These calculated values have been blurred a little, so none is exact.

For reference, the approximate r2SCAN+rVV10 work of adhesion W_adh for rigid separation for Fe(110)/ML MoSe2 is about 1.4 J m⁻².
This section concerns a CoRh gate on ZrO2 (remark: a learned potential made the glass), whose work of adhesion Wad for rigid separation in approximate r2SCAN meta-GGA is 2.3 J m⁻².
For the work of adhesion Wad for rigid separation of a Fe3Zn gate on ZrO2 (remark: a learned potential made the glass), approximate r2SCAN meta-GGA yields 1.1 J m⁻².
The entry for W(111)/ML SnO (remark: the sheet didn't stay whole) records the approximate r2SCAN+rVV10 work of adhesion W_adh for rigid separation as about 2.51 J m⁻².
The work of adhesion W_adh for rigid separation obtained with approximate r2SCAN+rVV10 for monolayer MoSSe (S side down) on Ru(11-20) is 1.8 J m⁻².
Property: work of adhesion W_adh for rigid separation; system: NiTe2/ML ZrS2; approximate r2SCAN+rVV10 value: about 0.30 J m⁻².
Note on a crystalline Mo3Os gate on HfO2, with 4.5 O/nm² at the interface (remark: a learned potential made the glass): work of adhesion Wad for rigid separation with approximate r2SCAN meta-GGA is about 2.48 J m⁻².
In the approximate r2SCAN+rVV10 description of NiSi2(111)/ML PtTe2, the work of adhesion W_adh for rigid separation is about 0.9 J m⁻².
